- DyPd2Ga (Fm-3m): ML-DFT-r2SCAN Poisson's ratio ν 0.415
- Ir4Ni2RhGa (R-3m): ML-DFT-r2SCAN logarithmic volume derivative of the magnetic moment 3.72
- WSiB (Pnma): ML-DFT-r2SCAN zero-point energy 67.9 meV per atom
- Ge2BiSb (P-4m2): ML-r2SCAN+rVV10 second-order elastic constant C12 25 GPa
- U2MgZn2 (Immm): ML-DFT-r2SCAN hyperbolic window width 0.000 eV
- ScTi2VB8 (Fmmm): ML-DFT-r2SCAN imaginary part of the relative permittivity at 633 nm 21.0
- ZnYCrS4 (Imma): ML-r2SCAN+U bulk modulus under hydrostatic loading 80 GPa
- Ta8Al4V9W3 (Cm): ML-DFT-r2SCAN ΔH_f (incl. SOC) -0.16 eV atom⁻¹